Rough figures, taken from calculations and perturbed at random

approximate HSE06 gives S on O's site next to Zr on Si's site in quartz (SiO2) (space group P3221) (remark: some electrons of S_O–Zr_Si(-2) may be the host's own) a position of the -1/-2 level above the VBM of 7.08 eV.